Machine-learning estimates, not calculations

## B2 PrMg(111) on a cubic SrTl(111) substrate
surrogate r2SCAN+rVV10 results
work of interfacial separation: 2 J m-2

## R-3m RbHoSe2(10-14) on I4/mmm OsAl2(110)
surrogate r2SCAN+rVV10 results
work of interfacial separation: 1.1 J m-2

## cubic RuAl(110) on a rhombohedral RbLuO<sub>2</sub>(10-14) substrate
surrogate r2SCAN+rVV10 results
remark: this method failed a lab check: work of separation
work of interfacial separation: 0.9 J m-2

## 1T'-MoTe<sub>2</sub>(001) on a tetragonal Ba<sub>2</sub>ZnN<sub>2</sub>(101) substrate
surrogate r2SCAN+rVV10 results
remark: this method failed a lab check: work of separation
work of interfacial separation: 0.5 J m-2

## orthorhombic YGe<sub>3</sub>(010) on a defect chalcopyrite ZnAl<sub>2</sub>Se<sub>4</sub>(100) substrate
surrogate r2SCAN+rVV10 results
remark: this method failed a lab check: work of separation
work of interfacial separation: 1.4 J m-2

## rhombohedral Pt<sub>2</sub>Te<sub>3</sub>(0001) on a cubic YPd<sub>3</sub>(110) substrate
surrogate r2SCAN+rVV10 results
work of interfacial separation: 1.7 J m-2

## cubic HfO<sub>2</sub>(110) on a monoclinic InTaO<sub>4</sub>(010) substrate
surrogate r2SCAN+rVV10 results
work of interfacial separation: 1.8 J m-2

## hexagonal Hf<sub>5</sub>Al<sub>3</sub>N(10-10) on a rhombohedral NaHoS<sub>2</sub>(10-14) substrate
surrogate r2SCAN+rVV10 results
remark: this method failed a lab check: work of separation
work of interfacial separation: 1.2 J m-2

## CsCl-type YbPd(110) on a tetragonal TaP(101) substrate
surrogate r2SCAN+rVV10 results
work of interfacial separation: 2.6 J m-2

## orthorhombic Zr<sub>2</sub>Se(100) on an orthorhombic ScGe(010) substrate
surrogate r2SCAN+rVV10 results
work of interfacial separation: 1.8 J m-2

## hexagonal Pt<sub>2</sub>B(0001) on a hexagonal Hf<sub>5</sub>Al<sub>3</sub>N(0001) substrate
surrogate r2SCAN+rVV10 results
work of interfacial separation: 5 J m-2

## cubic Fe(100) on a cubic SrTiO<sub>3</sub>(100) substrate
surrogate r2SCAN+rVV10 results
remark: this method failed a lab check: work of separation
work of interfacial separation: 3.1 J m-2

## AuCu3-type TmIn<sub>3</sub>(110) on a pyrochlore La<sub>2</sub>Zr<sub>2</sub>O<sub>7</sub>(110) substrate
surrogate r2SCAN+rVV10 results
remark: this method failed a lab check: work of separation
work of interfacial separation: 1 J m-2

## cubic C(110) on an orthorhombic Si<sub>2</sub>N<sub>2</sub>O(110) substrate
surrogate r2SCAN+rVV10 results
work of interfacial separation: 2.7 J m-2

## rhombohedral NdAlO<sub>3</sub>(10-14) on a tetragonal CdZnTe<sub>2</sub>(100) [zincblende (110)] substrate
surrogate r2SCAN+rVV10 results
work of interfacial separation: 0.7 J m-2

## Pm-3m Cu3Au(111) on P63/mmc Pr(0001)
surrogate r2SCAN+rVV10 results
work of interfacial separation: 2.7 J m-2

## CsCl-type TbZn(110) on a bcc Mo(100) substrate
surrogate r2SCAN+rVV10 results
work of interfacial separation: 3.7 J m-2

## Pm-3m TiRe(111) on Fd-3m ZnAl2O4(111)
surrogate r2SCAN+rVV10 results
remark: this method failed a lab check: work of separation
work of interfacial separation: 3.5 J m-2

## hexagonal Zr<sub>5</sub>Si<sub>3</sub>(10-10) on a rhombohedral Y<sub>2</sub>C(10-14) substrate
surrogate r2SCAN+rVV10 results
work of interfacial separation: 2.2 J m-2

## hexagonal LaZn<sub>5</sub>(10-10) on a rhombohedral Sb(01-15) substrate
surrogate r2SCAN+rVV10 results
work of interfacial separation: 1.6 J m-2

## P42/mnm IrO2(100) on Fd-3m C(110)
surrogate r2SCAN+rVV10 results
remark: this method failed a lab check: work of separation
work of interfacial separation: 4 J m-2

## tetragonal TiAlN<sub>2</sub>(001) [rock salt (100)] on a D03 Fe<sub>3</sub>Si(100) substrate
surrogate r2SCAN+rVV10 results
work of interfacial separation: 5.3 J m-2

## cubic ScPd<sub>3</sub>(111) on a rhombohedral Ti<sub>2</sub>O<sub>3</sub>(01-12) substrate
surrogate r2SCAN+rVV10 results
work of interfacial separation: 2.3 J m-2

## Ir(111) coating on Ti-terminated TiB<sub>2</sub>(0001)
surrogate r2SCAN+rVV10 results
remark: this method has passed no lab check, and failed one on pairs that react
work of separation (WoS): 6.5 J m-2